Neural-network predictions for known or invented materials.

We ran ML-DFT-r2SCAN on SrCaAlH7 in P21 (at 300 kelvin) and found that its tunnelling percent of conductivity is 11.3.
We ran ML-DFT-r2SCAN on AlTaO4 in C2/m (at 300 kelvin) and found that its tunnelling percent of conductivity is 2.0.